Estimates, from a fitted model

compound | ML-estimated formation enthalpy [eV/atom]
NdC3S3 | -0.61
YTe2 | -1.34
Na3Li4S4 (Pbam) | -1.40
Al5Ru2 | -0.60
Li2NiF6 | -2.34
Rb2Ba2H2PdCl8 | -1.96
Cs2CeAgCl6 | -2.21
Na3BF6 | -3.13
BrHg3 | -0.27
Ga4GeFe5 (P4/mmm) | -0.16
Co6Si4Ge | -0.44
LiAs3 | -0.27
Mn2Fe | -0.04
Ti2CoNi (Pm-3m) | -0.39
BaGeS3 | -1.37
PrOF | -4.16